Machine-learning estimates, not calculations

* orthorhombic Fe3C (110)/tetragonal MnPt (101) stack: estimated r²SCAN+rVV10 work of separation 3.58 J m-2
* La (111) on Ti-terminated Ti5Si3 (0001): estimated r²SCAN+rVV10 (remark: this method has passed no lab check, and failed one on pairs that react) work of separation 2.47 J m-2